| Compound | Space group | System | Functional | Remark | Result |
|---|---|---|---|---|---|
| La$_{6}$BeSnMo$_{2}$O$_{15}$ | P2/m, #10 | - | ML-r2SCAN, quasi-harmonic to first order | - | mean linear thermal expansion at 300 K by r2SCAN 8.1 10⁻⁶/K |
| Li4Ag2O3 | P-1 | (001) surface | ML-r2SCAN | - | ionization energy 4.18 eV |
| Zr5BN4 | I4/m | - | ML-r2SCAN | - | estimated band gap 0.00 eV |
| Nb$_{3}$Mo$_{2}$B$_{12}$ | R$\bar{3}$m, #166 | (11$\bar{2}$3) facet | ML-r2SCAN+rVV10 | - | work function 4.69 eV |
| amorphous Al66Sc21Zr13 oxynitride with 38% N | - | - | ML-r2SCAN with HSE06's shift | a learned potential made the glass; this method failed a lab check | estimated Tauc gap 4.00 eV |
| Pt$_{6}$SnSb | Fm$\bar{3}$m, #225 | - | ML-r2SCAN | - | bulk modulus 211 GPa |
| Mg$_{9}$Cd$_{2}$In$_{3}$Ag$_{6}$ | Pm, #6 | - | ML-r2SCAN | - | bulk modulus 60 GPa |
| Al$_{12}$CdNi$_{4}$Se$_{2}$S$_{8}$ | F$\bar{4}$3m, #216 | - | ML-r2SCAN | - | plasma frequency 1.08 eV |
| Sc$_{7}$GaO$_{12}$ | R$\bar{3}$, #148 | (21$\bar{3}$1) facet | ML-r2SCAN | - | surface energy 1.45 J/m2 |
| Li$_{2}$Ni$_{3}$Cu$_{4}$ | P$\bar{3}$m1, #164 | - | ML-r2SCAN | - | phonon-limited resistivity at 300 K 6.5 μΩ cm |
| K$_{2}$Sc$_{2}$As$_{2}$O$_{7}$ | Imm2, #44 | - | ML-r2SCAN | - | mean electron mass 1.22 m_e |
| a-Al$_{2}$O$_{3}$/TiY interface, interfacial oxygen 2 nm⁻² | - | - | ML-r2SCAN | a learned potential made the glass; this method failed a lab check | effective work function 3.32 eV |
| CaZn$_{2}$O$_{3}$ | Pmn2$_{1}$, #31 | (100) facet | ML-r2SCAN+rVV10 | - | ionization energy 4.90 eV |
| Hf$_{2}$ZrCo | Cmcm, #63 | - | ML-r2SCAN | - | estimated band gap 0.00 eV |
| CuSc$_{2}$CO$_{6}$ | P1, #1 | - | ML-r2SCAN+rVV10 | - | energy of formation -2.52 eV/atom |
| Ti3NbN4 | P63/mmc | - | ML-r2SCAN, from the Fermi surface | - | mean plasma frequency 4.47 eV |